Machine-learning estimates for known or invented materials (not calculations)

[ML-hybrid DFT (HSE06)] Si24Sr9.5Al7.9O36.9N21.7 glass (remark: a learned potential made the glass): estimated band gap Eg including band-tail states = 4.23 eV
[ML-r2SCAN on a learned potential's paths] cubic Y6Zn23P (space group Fm-3m), yttrium vacancy migration, path: the easiest: migration energy ΔEm = 2.28 eV
[ML-r2SCAN with HSE06 band edges] monoclinic GdLuSiO5 (space group P21/c), Mg_Si center (remark: further charges may be stable): (0/−1) acceptor level above the valence band = 1.30 eV
[ML-G0W0 with spin-orbit coupling] cubic Cs2KSbF6 (space group Fm-3m): estimated energy band gap = 7.20 eV
[ML-DFT (r2SCAN)] orthorhombic Sc3B6Mo3W2 (space group Pnma): unscreened plasma frequency = 2.29 eV
[ML-r2SCAN+rVV10] SnSeS in bilayer form (remark: this method failed a lab check): W_sep = 0.250 J/m^2
[ML-r2SCAN+rVV10] Ta12.2Sr10.2Nb10.5O67.1 glass (remark: a learned potential made the glass): elastic modulus (E) = 67 GPa
[ML-r2SCAN+rVV10] Pb(001) deposited on olivine-structured BeAl2O4(100) (remark: this method failed a lab check): ideal work of separation = 0.81 J/m^2
[ML-HSE06+D3] rhombohedral MgZrAs2Se6 (space group R3): estimated energy band gap = 1.59 eV
[ML-hybrid DFT (HSE06)] Mg3HgTe8 (space group R-3): clamped-ion dielectric permittivity ε(∞) = 10.0
[ML-DFT (r2SCAN)] Y8Hf6MgIn (space group I4/m): estimated energy band gap = 0.00 eV
[ML-PBEsol + SOC] TaCuTeSe2 (space group P-1): room-temperature resistivity = 106 μΩ cm
[ML-r2SCAN+rVV10] cubic Hg3Al2Se6 (space group P-43m), temperature: 300: mean κ_lat at room temperature with no phonon–isotope scattering (r2SCAN phonon BTE) = 0.54 W/mK
[ML-hybrid DFT (HSE06)] Ca4La8Co4Sb2O27 (space group P21/c): heat of formation = -2.70 eV per atom
[ML-DFT (r2SCAN)] monoclinic MgFe2S3 (space group Pm) (remark: without LO-TO splitting): highest optical phonon frequency at Γ = 364 cm⁻¹
[ML-DFT (r2SCAN)] amorphous Ir89Sr11 oxynitride with 35% N (remark: a learned potential made the glass): E_form = -1.32 eV per atom